All values below are estimates from a machine-learned model of what the named method would give, not calculations or measurements. Some random noise has been added.

This section concerns an added H atom on top of the layer and a single Hf atom replacing Te side by side in monolayer MoTe2, whose pair dissociation energy (energy needed to split the neutral pair into isolated neutral defects) in estimated HSE06 is about 1.34 eV.
Estimated pair binding strength (energy by which the neutral pair lies below its separate neutral constituents) for the 1NN complex of the Cu_Al substitutional defect with one Cl atom in place of a host As atom in AlAs (F-43m) (estimated HSE06): 2.5 eV.
In this work, the pair binding energy (neutral charge states, negative if unbound) for the nearest-neighbour configuration of the Nb_Ga substitutional defect and interstitial vanadium in zinc-blende GaSb at the estimated HSE06 level is 1.9 eV.
The estimated HSE06 result for the binding energy (separated minus paired, all defects neutral) of Sb at a site normally held by O directly beside Au at an interstitial site in rock-salt MgO is 2.6 eV.
For the Nb_Mo substitutional defect paired with a single C adatom at nearest-neighbour distance in monolayer MoSe2, estimated HSE06 gives the pairing energy (isolated neutral defects minus neutral pair, positive if bound) as 1.3 eV.
Note that the estimated HSE06 binding energy (neutral pair relative to its separate neutral parts, positive if bound) for wurtzite AlN containing the B interstitial and As at a site normally held by N as nearest neighbours is 1.10 eV.
For the defect-pair binding energy (all species neutral, positive for attraction) of one Al atom in an interstitial position as a nearest neighbour of the Si-on-S substitution in MoS2 (P63/mmc), estimated HSE06 yields 1.6 eV.
For the In-on-Si substitution as a nearest neighbour of one Be atom in place of a host N atom in Si2N2O, the estimated HSE06 pair binding energy (neutral charge states, negative if unbound) is 2.1 eV.
The entry for Cl at an interstitial site paired with As occupying one O site at nearest-neighbour distance in La2O3 (remark: all defects neutral) records the estimated HSE06 pair binding energy as 0.4 eV.
With exchange and correlation described by estimated HSE06, the defect binding energy (pair and separate parts all uncharged, positive means bound) for C substituting for Al and Na at an interstitial site side by side in zinc-blende AlAs is about 0.67 eV.
In the estimated HSE06 description of P at a site normally held by As and the Bi_Al substitutional defect in adjacent positions in the AlAs (F-43m) lattice, the complex binding energy (sum of the two neutral formation energies minus that of the neutral pair) is 0.8 eV.
For a single Zr interstitial immediately neighbouring Ag at an interstitial site in zinc-blende GaP, the pair binding energy (neutral charge states, negative if unbound) expected from estimated HSE06 is 0.6 eV.
What does estimated HSE06 give for the neutral-pair binding energy of interstitial Cl next to one Bi atom in place of a host Sr atom in tetragonal SrTiO3? 3.08 eV.
